ML-DFT-r2SCAN gives the (10-1) surface of LaPdGeSi [P21/m] a surface energy per unit area of 1.11 J/m^2.
ML-DFT-r2SCAN gives the (100) surface of Cu6ZnFe2Sn3S12 [I-4] a surface energy per unit area of 0.65 J/m^2.
ML-r²SCAN+rVV10 gives the BiIn2CoLa(001) surface [P4/mmm] a surface energy per unit area of 0.85 J/m^2.
ML-r²SCAN+rVV10 predicts that the SnPbRb2F2Cl4(111) surface [P1] has a surface energy per unit area of 0.25 J/m^2.
ML-DFT-r2SCAN gives the Mn7Zr(101) surface [P4/mmm] a surface energy per unit area of 1.76 J/m^2.
ML-DFT-PBEsol predicts that the Ni3W2Mo2(10-12) surface [P63/mmc] has a surface energy per unit area of 3.23 J/m^2.
ML-DFT-PBEsol predicts that the (01-15) surface of Cs8Ni9Ag3 [R-3m] has a surface energy per unit area of 0.20 J/m^2.
ML-r²SCAN+rVV10 predicts that the (112) surface of AuTaSe [P4/nmm] has a surface energy per unit area of 0.80 J/m^2.